Rough figures, taken from calculations and perturbed at random

Within approximate HSE06, a complex of P occupying one Si site and S at a site normally held by C at nearest-neighbour separation in 4H-SiC is found to have a position of the +2/+1 level above the VBM of 1.43 eV.
The F-on-O substitution next to C on the O sublattice in polar orthorhombic HfO2 was studied in approximate HSE06 (remark: the host may rearrange around C_O–F_O(+5); C_O–F_O(+5) may not be converged), where its +5/+4 charge-state transition energy above the VBM equals 2.14 eV.
Within approximate HSE06, lanthanum in place of one aluminum atom paired with a H_i interstitial in alpha-Al2O3 is found to have a transition level for +1/-1 relative to the VBM of 6.08 eV.